README: all listed values are machine-learned estimates of what the stated method would give and should not be cited as calculations or measurements. Some random noise has been added.

Q: What is the ML-DFT-HSE06 sequential binding energy (energy with which the preformed neutral cluster holds one further neutral interstitial) for the Cr_i defect bound to a vacant site bordered by four Sb in substitutional positions in diamond-cubic Ge? A: 1.56 eV.
In this work, the binding energy (positive if they attract) (between neutral defects) for In on Ge's site next to Ta on Ge's site in diamond-cubic Ge (Fd-3m) at the ML-DFT-HSE06 level is 0.9 eV.
The overall cluster binding energy (all species neutral, positive when more stable than the fully separated parts) for a vacant site bordered by three C in substitutional positions in diamond cubic Si, according to ML-DFT-HSE06, is about 1.74 eV.
Method: ML-DFT-HSE06; property: binding energy (positive if they attract) (between neutral defects); structure: the In–Ru complex (In_Ge–Ru_i) in diamond-cubic Ge; value: 1.10 eV.
The ML-DFT-HSE06 prediction for the binding energy (positive if bound) for neutral defects of interstitial W next to interstitial Zn in diamond-cubic Ge (Fd-3m) is 0.9 eV.
If you need the association energy (neutral defects, energy cost of separating the pair) for a Ni-for-Si substitution adjacent to a Co interstitial defect in zinc-blende SiGe (chemically ordered alloy), ML-DFT-HSE06 gives 1.51 eV.
Applied to one S atom in an interstitial position added to a vacancy with one In on neighbouring lattice sites in diamond cubic Si (Fd-3m) (remark: all defects neutral), ML-DFT-HSE06 gives the interstitial-to-cluster binding energy as 4.7 eV.
We consider Co on Ge's site next to interstitial Au in diamond-cubic Ge (Fd-3m), for which the ML-DFT-HSE06 binding energy (positive means attraction) for neutral pair from neutral constituents is about 1.2 eV.
As for a nearest-neighbor Ba_Si–Fe_Si pair in diamond cubic silicon, the complex binding energy (positive = bound) for neutral defects with ML-DFT-HSE06 comes out at 1.7 eV.
If ML-DFT-HSE06 is used for a complex of a substitutional Cr impurity and a substitutional Sn impurity in diamond cubic silicon (Fd-3m, #227), the resulting binding energy E_b (neutral defects, positive if bound) is 0.35 eV.
The short answer is that the ML-DFT-HSE06 capture energy (drop in energy on adding one neutral interstitial to the neutral cluster) for an interstitial Cr atom added to the Bi4V complex in diamond-cubic Ge (Fd3̄m) is 0.9 eV.
If ML-DFT-HSE06 is used for Ba on Si's site next to interstitial Pd in zinc-blende SiGe (F-43m, an ordered alloy), the resulting pairing energy (positive means attraction) for neutral defects is 2.5 eV.
Evaluating the binding energy (positive if they attract) (between neutral defects) for F on Ge's site next to interstitial Hf in zinc-blende SiGe (F-43m, an ordered alloy) with ML-DFT-HSE06 gives 2.92 eV.
Note on the lanthanum–cobalt complex (La<sub>Ge</sub>–Co<sub>Si</sub>) in zincblende SiGe (alloy in an ordered configuration): pair binding energy for neutral pair from neutral constituents (isolated defects minus complex) with ML-DFT-HSE06 is about 1.7 eV.
For an interstitial Co atom bound to a vacancy decorated with one Mg on adjacent substitutional sites in diamond-cubic Ge (Fd-3m) (remark: all defects neutral), ML-DFT-HSE06 gives the interstitial-to-cluster binding energy as 2.32 eV.
